Ti3Pt2Ga (space group P4/mmm); ML-r²SCAN; G: 81 GPa